cubic K<sub>3</sub>AuO(110) covered by tetragonal Mo<sub>3</sub>B<sub>2</sub>(100); ML-r2SCAN+rVV10 (remark: this method failed a lab check); ideal work of separation (W<sub>sep</sub>): 1.6 J m⁻²
amorphous S<sub>33</sub>As<sub>27</sub>Se<sub>24</sub>Te<sub>16</sub>; ML-DFT-HSE06 (remark: a learned potential made the glass); estimated E<sub>g</sub> (without band tails): 2.0 eV
a-HfO<sub>2</sub> covered by crystalline TiVN<sub>2</sub>, with 2 O/nm² at the interface; ML-DFT-r2SCAN (remark: a learned potential made the glass); unrelaxed work of separation: 3.1 J m⁻²
ErBi/SiGe(110) Schottky junction; ML-DFT-r2SCAN; interfacial energy γ: 0.7 J m⁻²
Ge1 Sc1 Zn1 (space group R-3m, #166); ML-DFT-HSE06; estimated band gap: 0.0 eV
Ba1 Cd1 S2(112) surface (space group I4/mcm, #140); ML-r2SCAN+rVV10; ionization energy: 5.2 eV
NiZnO2 (space group P3m1), interstitial O; ML-r2SCAN+rVV10 with HSE06 band edges (remark: further charges may be stable); ε(+/0) − E<sub>v</sub>: 0.6 eV
Ge5 Na3 O14 Sb1 (space group P2<sub>1</sub>, #4); ML-DFT-r2SCAN; average electron effective mass: 0.4 m_0
Lu1 N12 Sc2 Ti4 V8(001) surface (space group P2<sub>1</sub>/m, #11); ML-DFT-r2SCAN; surface energy γ: 1.6 J m⁻²
In<sub>0.375</sub>Ga<sub>0.625</sub>As–In<sub>0.5</sub>Al<sub>0.5</sub>As<sub>0.5</sub>P<sub>0.5</sub> heterointerface on InP(001); ML-HSE06+SOC (remark: this method failed a lab check); electron barrier from In<sub>0.375</sub>Ga<sub>0.625</sub>As into In<sub>0.5</sub>Al<sub>0.5</sub>As<sub>0.5</sub>P<sub>0.5</sub>: 0.7 eV
ErMoIr (space group Imma), (121) surface; ML-DFT-r2SCAN; workfunction: 3.8 eV
orthorhombic BiGaO<sub>3</sub>(001) covered by hexagonal SrP(10-10); ML-r2SCAN+rVV10 (remark: this method failed a lab check); ideal work of separation (W<sub>sep</sub>): 1.5 J m⁻²
Cl7 Ga2 In1 (space group Pna2<sub>1</sub>, #33); ML-DFT-HSE06; estimated band gap: 4.8 eV
amorphous Se<sub>71</sub>Zr<sub>27</sub>Te<sub>2</sub>; ML-DFT-r2SCAN (remark: a learned potential made the glass); low-frequency dielectric constant: 18
Cu3 F18 Ti1 Zr2(110) surface (space group P-1, #2), from the bulk band edges; ML-DFT-HSE06; ionization energy: 10.2 eV
cubic CdSe(110) covered by tetragonal CaHCl(001); ML-r2SCAN+rVV10 (remark: this method failed a lab check); ideal work of separation (W<sub>sep</sub>): 0.2 J m⁻²